Properties predicted by machine learning for materials that may not exist (not first-principles results):

Lu on c-BN(001) was studied in ML-r²SCAN, where its interface energy equals 0.54 J/m².
Within ML-DD-RSH-CAM, vanadium on the Ge site in trigonal potassium hexafluorogermanate (remark: further charges may be stable) is found to have a transition level above valence band (0/-1) of 7.78 eV.
Ge$_{56}$P$_{12}$Se$_{32}$ glass was studied in ML-r2SCAN+rVV10 (remark: a learned potential made the glass), where its density equals 4.70 g/cm³.
La$_3$Pd$_3$Ag (space group No. 12) was studied in ML-r²SCAN, where its plasma frequency equals 2.71 eV.